These calculated values have been blurred a little, so none is exact.

The approximate HSE data give the binding energy (positive if they attract) (between neutral defects) for C on Si's site next to interstitial Cl in diamond cubic Si (Fd-3m) (remark: the host may rearrange around C_Si–Cl_i(0)) as about 0.5 eV.
Density functional theory with approximate HSE puts the binding energy (positive if they attract) (between neutral defects) for a complex of Ge on a lattice site and Si on a lattice site (Ge_{C}–Si_{C}) in cubic diamond (carbon) at -3.3 eV.
Within the approximate HSE approximation, the binding energy (positive if they attract) (between neutral defects) for a complex of C on a lattice site and Li at an interstitial site (C_{Si}–Liᵢ) in elemental silicon-I takes the value -0.2 eV.
In this work, the binding energy (positive if they attract) (between neutral defects) for a complex of a B atom occupying a Mg lattice site and a Sc atom occupying a Mg lattice site (B_{Mg}–Sc_{Mg}) in rock-salt magnesium monoxide at the approximate HSE level is 0.81 eV.
